an ML model of a dielectric-dependent hybrid + SOC predicts that β-Lu0.25In0.25Ga1.5O3/β-Al1.5In0.5O3 on β-Ga2O3(001) (remark: this method failed a lab check) has a valence band step from the second layer to the first layer of 0.35 eV. ML-hybrid DFT (HSE06) gives orthorhombic Ga₂Fe₂Gd₂O₉ (Pbam, No. 55) an ε_inf of 4.26. ML-PBE0 predicts that SrNbVO6 (Ima2) has a low-frequency dielectric constant of 34.3. ML-r2SCAN+U gives Y2V3CuMo4O19 (P-1) a valence-band hole effective mass of 7.2 m_0.